# A fitted model's guesses for real and hypothetical materials (not calculations)

Calculations on ruthenium aluminide (110)/BaO-terminated barium stannate (001) with ML-r2SCAN+rVV10 with HSE06 band edges yield an n-SBH of -0.43 eV.
Calculations on vanadium(110)/gallium phosphate (01−12) with ML-r2SCAN+rVV10 with HSE06 band edges yield an n-SBH of 2.31 eV.
With ML-r2SCAN+rVV10 with HSE06 band edges, we obtain for gold(111)/scandium nitride (001) an n-SBH of 0.18 eV.
With ML-r2SCAN+rVV10 with HSE06 band edges, we obtain for Co(0001) on CaMoO4(001) (scheelite structure) an n-SBH of 0.72 eV.
Calculations on antimony(0001)/rutile-type titanium dioxide (110) with ML-r2SCAN+rVV10 with HSE06 band edges yield an n-SBH of 0.61 eV.
With ML-r2SCAN+rVV10 with HSE06 band edges, we obtain for Cu3Au(111) on BaO(110) (rock salt structure) an n-SBH of 1.08 eV.
Calculations on Cu(001) on Li2O(111) (antifluorite structure) with ML-r2SCAN+rVV10 with HSE06 band edges yield an n-SBH of 4.61 eV.
With ML-r2SCAN+rVV10 with HSE06 band edges, we obtain for nickel(001)/4H-type silicon carbide (11−20) an n-SBH of 1.63 eV.
Calculations on Sn(100) on HfSiO4(101) (zircon structure) with ML-r2SCAN+rVV10 with HSE06 band edges yield an n-SBH of 3.53 eV.
With ML-r2SCAN+rVV10 with HSE06 band edges, we obtain for titanium nitride (001)/barium oxide (110) an n-SBH of -0.05 eV.
Calculations on Ag(111) on CuAlO2(01−12) (delafossite structure) with ML-r2SCAN+rVV10 with HSE06 band edges yield an n-SBH of 1.54 eV.
Calculations on lead(001)/rutile-type titanium dioxide (101) with ML-r2SCAN+rVV10 with HSE06 band edges yield an n-SBH of 0.40 eV.